* MgAl2Si2O8 [Cmce], (201) surface: ML-r2SCAN isotropic surface stress f (tensile positive) 1.2 N/m